Machine-learning estimates, not calculations

Task: estimate the surrogate HSE06 result for N on Si's site next to P on Si's site in 3C-SiC.
Answer: reaction energy gain for N_Si(0) + P_Si(+1) → N_Si–P_Si(+1) 0.25 eV

Task: estimate the estimated HSE06 result for the 1NN complex of an interstitial O atom with Mn at a site normally held by Hf in HfO2 (space group Pca21) (remark: shallow levels aren't counted).
Answer: E(+2/+1) − E_VBM 0.78 eV

Q: What does ML-estimated HSE06 give for substitutional Fe on the Al site with Fe at a site normally held by Al as its nearest neighbour in α-Al2O3 (space group R-3c) (remark: shallow levels aren't counted)?
A: The -2/-3 thermodynamic level (from VBM) is 7.8 eV.